Approximate values from a learned model for real and hypothetical materials (not first-principles results).

Crystal, Symmetry, Functional, Highest polar longitudinal optical phonon frequency [cm-1]
rhombohedral YSiTe3, R-3, ML-r2SCAN, 401